crystal & symmetry & theory & spin polarisation of current [%] \\
\hline
CuFe$_3$Ta$_2$ & P6$_3$/mmc, hexagonal & ML-r²SCAN & 9 \\
Ga$_5$CoCa & P4/mmm, tetragonal & ML-r²SCAN & 17 \\
Ni12AlGe3 & P4/mmm & ML-r²SCAN & 13 \\
Pt$_{21}$Co$_7$O$_{48}$ & I4/m, tetragonal & ML-r2SCAN+U & 22 \\
MnCrNb$_2$ & Fm$\bar{3}$m, cubic & ML-r²SCAN & -36 \\
Ni$_3$ZrFe & P321, trigonal & ML-r²SCAN & 33 \\
Zn$_{16}$IrZr$_2$ & R3m, rhombohedral & ML-r²SCAN & -2 \\
Cu$_2$Fr$_3$O$_8$ & R$\bar{3}$m, rhombohedral & ML-r2SCAN+U & -22 \\
Rh$_9$VSc$_6$Zr$_5$ & R$\bar{3}$m, rhombohedral & ML-r²SCAN & -14 \\
ZnNi$_3$Ti$_2$ & P$\bar{3}$m1, trigonal & ML-r²SCAN & 3 \\
Cr$_2$In$_2$Ti & Cmcm, orthorhombic & ML-r²SCAN & 11 \\
CaGeNi10 & Pmmm & ML-r²SCAN & 30 \\
Ir$_2$NiBa$_3$O$_9$ & P6$_3$/mmc, hexagonal & ML-r2SCAN+U & -99 \\
RhNi$_3$S$_8$ & P6$_3$mc, hexagonal & ML-r²SCAN & 63 \\
AlIr$_4$Ti$_5$ & P3m1, trigonal & ML-r²SCAN & 10 \\
PtCuGa$_8$Y$_3$Ca & P3m1, trigonal & ML-r²SCAN & 6 \\
MoPt12In3 & P4/mmm & ML-r²SCAN & 11 \\
Ti$_5$Mn$_3$ & Cmmm, orthorhombic & ML-r²SCAN & -5 \\
Ti2MoV & Cmcm & ML-r²SCAN & 3 \\
Ti3CoCu2RuPt2Rh3 & P-42m & ML-r²SCAN & 8 \\
V5Co & Cmmm & ML-r²SCAN & -10 \\
Zn$_{14}$MnGe & Cmmm, orthorhombic & ML-r²SCAN & 24 \\
NiCrP$_8$ & P4mm, tetragonal & ML-r²SCAN & -9 \\
Ga$_4$Cu$_3$Sb$_9$Mo$_{12}$W$_{36}$ & Cmm2, orthorhombic & ML-r²SCAN & -2 \\
Ti$_2$Si$_2$Mo$_3$N$_9$ & Cmmm, orthorhombic & ML-r²SCAN & -4 \\
Ir$_4$InSe$_8$ & F$\bar{4}$3m, cubic & ML-r²SCAN & -36 \\
Ni$_3$Re$_2$Mn$_2$Y$_{15}$Ge$_{10}$ & I4/mcm, tetragonal & ML-r²SCAN & 0 \\
SrCo2P2 & I4/mmm & ML-r²SCAN & 29 \\
CaYGaNi8P8 & Cmc21 & ML-r²SCAN & 14 \\
RhOs$_{14}$Fe & Amm2, orthorhombic & ML-r²SCAN & -1 \\
Pd$_6$Fe$_{10}$Ti$_{10}$ZrCa & P1, triclinic & ML-r²SCAN & 28 \\
Zn$_3$NiZr$_2$ & R$\bar{3}$m, rhombohedral & ML-r²SCAN & 1 \\